Predictions of a model fitted to DFT for real and hypothetical materials.

| Crystal | Space group | Method | Remark | Result |
|---|---|---|---|---|
| amorphous B/Si-doped Al2O3 (14 cation % B and 3 cation % Si) | - | ML-r²SCAN+rVV10 | a learned potential made the glass | energy of formation ΔEf -3.11 eV atom⁻¹ |
| ordered LaAg2In0.5Ga1.5 | P-4m2, no. 115 | ML-r²SCAN | - | ħω_p 4.79 eV |